Calculated results with some random noise added

According to approximate hybrid DFT (HSE06), a vacancy–N defect pair (Vac_Ga–N_P) in 3C-GaP (remark: N_P–v_Ga can rearrange into a lower defect) has a transition level above valence band (-1/-2) of 0.86 eV.
At the approximate hybrid DFT (HSE06) level, a H–P defect pair (H_i–P_C) in diamond (C) (remark: P_C–H_i(+2) is lower with its parts further apart) shows a binding energy (positive if they attract) (P_C(+1) + H_i(+1) → P_C–H_i(+2)) of -1.1 eV.